compound; symmetry; case; theory; remark; (0/+1) charge transition level above the VBM [eV]
ordered MgTe0.2S0.8; I4/mmm; Mg vacancy (V_Mg); ML-HSE06; further charges may be stable; 0.01
RbBSe3; P2_1/c; H at an interstitial site (H_i); ML-r2SCAN+rVV10 with HSE06 band edges; further charges may be stable; 0.70
BaPd2S4; P21/m; Br on S's site; ML-r2SCAN with HSE06 band edges; further charges may be stable; 0.79
PtTiGe; F-43m; substitutional Al impurity at the Ge site (Al_Ge); ML-DD-RSH-CAM; further charges may be stable; 0.01
CdS; Fm-3m; S vacancy (V_S); ML-r2SCAN with HSE06 band edges; further charges may be stable; 1.19
AlAs; P6_3mc; H at an interstitial site (H_i); ML-r2SCAN+rVV10 with HSE06 band edges; further charges may be stable; 0.88
Ga4HgAs4Se; R3m; substitutional La impurity at the Hg site (La_Hg); ML-r2SCAN+rVV10 with HSE06 band edges; further charges may be stable; 0.95
Ta7SiAg21Se30; P-1; Ag on Ta's site; ML-r2SCAN+rVV10 with HSE06 band edges; further charges may be stable; 0.17